CsRbWS4 [Cc]; ML-r2SCAN; highest longitudinal phonon frequency at gamma 491 cm-1
orthorhombic SrGeS2 [Pmc21, orthorhombic]; ML-r²SCAN+rVV10; highest longitudinal phonon frequency at gamma 377 cm-1
triclinic ThNBr [P1, triclinic]; ML-r²SCAN+rVV10; highest longitudinal phonon frequency at gamma 667 cm-1
cubic GaAl3N4 [P-43m, cubic]; ML-r2SCAN; highest longitudinal phonon frequency at gamma 879 cm-1
rhombohedral SrCuSnTe2Bi [R-3, rhombohedral]; ML-r²SCAN+rVV10; highest longitudinal phonon frequency at gamma 166 cm-1
triclinic CsDyMg8Bi2Te7 [P-1, triclinic]; ML-r²SCAN+rVV10; highest longitudinal phonon frequency at gamma 301 cm-1
orthorhombic BiScS3 [Pnma, orthorhombic]; ML-r2SCAN; highest longitudinal phonon frequency at gamma 359 cm-1
triclinic Hf3Sn2GeO12 [P1, triclinic]; ML-r2SCAN; highest longitudinal phonon frequency at gamma 806 cm-1
antifluorite Mg2C; ML-r2SCAN; highest longitudinal phonon frequency at gamma 568 cm-1
rhombohedral CaGe4(VSe4)6 [R-3, rhombohedral]; ML-r2SCAN; highest longitudinal phonon frequency at gamma 335 cm-1
monoclinic InSbS4 [P2/m, monoclinic]; ML-r²SCAN+rVV10; highest longitudinal phonon frequency at gamma 357 cm-1
orthorhombic K7Ta(SeO4)6 [Pnma, orthorhombic]; ML-r2SCAN; highest longitudinal phonon frequency at gamma 984 cm-1
triclinic HgNiPt3O8 [P-1, triclinic]; ML-r2SCAN; highest longitudinal phonon frequency at gamma 665 cm-1
rhombohedral Bi2RuCrO6 [R3, rhombohedral]; ML-r²SCAN+U; highest longitudinal phonon frequency at gamma 642 cm-1
monoclinic Mg5BeS6 [C2/m, monoclinic]; ML-r2SCAN; highest longitudinal phonon frequency at gamma 481 cm-1
orthorhombic NbO(PO4) [Pnma, orthorhombic]; ML-r2SCAN; highest longitudinal phonon frequency at gamma 1248 cm-1
orthorhombic K4Ag2AsP [Amm2, orthorhombic]; ML-r²SCAN+rVV10; highest longitudinal phonon frequency at gamma 305 cm-1
Na2GeSe3 [P-1]; ML-r²SCAN+rVV10; highest longitudinal phonon frequency at gamma 333 cm-1
monoclinic SmMoO4F [P21/c, monoclinic]; ML-r2SCAN; highest longitudinal phonon frequency at gamma 996 cm-1
Ruddlesden-Popper K3Mn2F7; ML-r²SCAN+U+rVV10; highest longitudinal phonon frequency at gamma 497 cm-1
orthorhombic BiAsS3 [Pnma, orthorhombic]; ML-r²SCAN+rVV10; highest longitudinal phonon frequency at gamma 337 cm-1
LaPS4 [P-1]; ML-r²SCAN+rVV10; highest longitudinal phonon frequency at gamma 622 cm-1
KSnF3 [Pnma]; ML-r2SCAN; highest longitudinal phonon frequency at gamma 480 cm-1
orthorhombic Tc2O5(SO4)2 [Pba2, orthorhombic]; ML-r²SCAN+rVV10; highest longitudinal phonon frequency at gamma 1312 cm-1